* ErPt3/GaSb(001) stack: ML-DFT-r2SCAN specific interface energy γi 0.3 J m⁻²
* Au/Ga2AsP(001) stack: ML-DFT-r2SCAN specific interface energy γi 0.6 J m⁻²
* TaCr2 on GaAs(110): ML-DFT-r2SCAN specific interface energy γi 1.1 J m⁻²
* W/BAs(001) stack: ML-DFT-r2SCAN specific interface energy γi 2.1 J m⁻²
* Sr5Ge3/Ge(110) stack: ML-DFT-r2SCAN specific interface energy γi 0.2 J m⁻²
* YIr/In2AsP(001) stack: ML-DFT-r2SCAN specific interface energy γi -0.5 J m⁻²
* Re/GaAs(110) stack: ML-DFT-r2SCAN specific interface energy γi 1.6 J m⁻²
* VCoSi/ZnS(110) stack: ML-DFT-r2SCAN specific interface energy γi 1.8 J m⁻²
* K on 4H-SiC(000-1): ML-DFT-r2SCAN specific interface energy γi 2.2 J m⁻²
* ScAg4/InP(001) stack: ML-DFT-r2SCAN specific interface energy γi 0.1 J m⁻²
* CaAg/InAlAs2(001) stack: ML-DFT-r2SCAN specific interface energy γi -1.1 J m⁻²
* ZrVSi/O-terminated diamond(001) stack: ML-DFT-r2SCAN specific interface energy γi -4.7 J m⁻²
* Y/ZnS(001) stack: ML-DFT-r2SCAN specific interface energy γi -4.0 J m⁻²
* Hf5Si3/Si(111) stack, with W segregation: ML-DFT-r2SCAN specific interface energy γi 0.8 J m⁻²
* CuAl on Si(111): ML-DFT-r2SCAN specific interface energy γi 1.0 J m⁻²
* ZrIr2/InAlAs2(110) stack: ML-DFT-r2SCAN specific interface energy γi 0.8 J m⁻²